crystal; space group; system; method; remark; result
Mo2La2O9; P-1, no. 2; Vac_O; ML-hybrid DFT (HSE06); further charges may be stable; (+/0) CTL above the VBM 3.9 eV
SnThRa2O6; P-3m1, no. 164; -; ML-r2SCAN+U; -; formation enthalpy -3.0 eV/atom
β-Ga0.5Al1.5O3/β-AlGaO3 heterostructure, coherently strained to (001)-oriented β-Al0.5In0.25Ga1.25O3; -; -; an ML model of a dielectric-dependent hybrid + SOC; this method failed a lab check; conduction band offset of β-AlGaO3 with respect to β-Al1.5Ga0.5O3 -0.4 eV
Sc2O3; R-3c, no. 167; Sc_i; ML-r2SCAN with HSE06 band edges; further charges may be stable; (+/0) CTL above the VBM 5.4 eV
Ga6Mn2K; Fm-3m, no. 225; -; ML-DFT (r2SCAN); -; B_0 51 GPa
a-Si0.72La0.23Al0.05O1.62N0.16; -; -; ML-hybrid DFT (HSE06); a learned potential made the glass; estimated gap with tail states 5.0 eV
Mo7Co2MnHf18(101) surface; Pmma, no. 51; -; ML-DFT (r2SCAN); -; work function φ 3.8 eV
Bi2CoMn2AsO10; P-1, no. 2; -; ML-hybrid DFT (HSE06); -; estimated energy gap 2.2 eV
In0.75Al0.25P0.9375Sb0.0625/Mg0.625Zn0.375Se heterostructure, coherently strained to (001)-oriented InP; -; -; ML-HSE06 + SOC; this method failed a lab check; valence band offset of In0.75Al0.25P0.9375Sb0.0625 with respect to Zn0.375Mg0.625Se 1.1 eV
Ag2Al2SnS6; C2/m; Sn on Al's site; ML-r2SCAN with HSE06 band edges; further charges may be stable; (+/0) CTL above the VBM 1.5 eV
cubic NaCl(110) covered by cubic TmNiSb(100); -; -; ML-r2SCAN+rVV10 with HSE06 band edges; 4f levels left out; valence band offset of TmNiSb with respect to NaCl 5.5 eV
Ga4BaO7; Pmn2_1, no. 31; Vac_O, growth conditions giving the lowest defect formation energy; ML-r2SCAN with HSE06 band edges; further charges may be stable; formation energy ΔE_f with the Fermi level at the center of the bandgap -0.2 eV